Estimates from a network trained on simulations for real and hypothetical materials (not simulated directly)

ML-r²SCAN run on orthorhombic Ca-Pd-Ag compound CaPd₄Ag [Cmmm, no. 65], neutral Pd-site vacancy, μ_Pd at the Pd-rich limit finished: defect formation energy = 0.88 eV
ML-r2SCAN+U run on tetragonal Na₂HgUF₈ (sodium mercury uranium fluoride) [I4̄m2, no. 119], neutral U-site vacancy, μ_U at the U-rich limit finished: defect formation energy = 14.49 eV